# Properties predicted by machine learning for materials that may not exist

| Crystal | Space group | Case | Theory | Ionisation energy [eV] |
|---|---|---|---|---|
| zinc titanium oxide (ZnTi<sub>3</sub>O<sub>7</sub>) | P2<sub>1</sub>/m, No. 11 | (001) surface | ML-r2SCAN meta-GGA | 7.0 |